Rough figures, taken from calculations and perturbed at random

## cubic diamond (C), complex of a Mg_C substitution and a vacant carbon site
approximate HSE06 results
-1/-2 level relative to the VBM: 2.85 eV

## α-quartz SiO2 (P3221), Mg on the Si sublattice as a nearest neighbour of the Cu_i defect
approximate HSE06 results
remark: Mg_Si–Cu_i can rearrange into a lower defect; the host may rearrange around Mg_Si(0)
energy lowering upon pairing, Mg_Si(0) + Cu_i(+2) → Mg_Si–Cu_i(+2): 1.81 eV

## ZnSe (F-43m), Al_Zn–V_Zn complex carrying total charge -1, zinc-blende
approximate r2SCAN results
migration barrier (in all three dimensions): 1.71 eV

## wurtzite GaN, Sc on Ga's site next to interstitial Ga
approximate HSE06 results
remark: Sc_Ga–Ga_i(+1) has rearranged away from the named sites; the host may rearrange around Sc_Ga–Ga_i(-1)
transition level above valence band (+1/-1): 2.56 eV

## zinc-blende SiGe (F-43m), B-on-Si substitution as a nearest neighbour of the Ge vacancy, an ordered alloy
approximate HSE06 results
remark: B_Si–v_Ge(-2) can rearrange into a lower defect; B_Si(-1) can rearrange into a lower defect; v_Ge(-1) can rearrange into a lower defect
binding energy of the complex formed via B_Si(-1) + v_Ge(-1) → B_Si–v_Ge(-2): -0.15 eV

## monoclinic ZrO2, titanium on the zirconium site next to a F_i interstitial
approximate HSE06 results
remark: the host may rearrange around Ti_Zr–F_i(0); Ti_Zr–F_i can rearrange into a lower defect
E(0/-1) − E_VBM: 1.57 eV

## silicon, Te on the Si sublattice paired with the Sb-on-Si substitution at nearest-neighbour distance
approximate HSE06 results
binding energy when E_F lies at mid-gap: -0.18 eV

## monoclinic HfO2, S_O substitutional defect with the V_O defect as its nearest neighbour
approximate HSE06 results
remark: a level of S_O–v_O may be missing
ε(+4/+2) measured down from the conduction band edge: 4.33 eV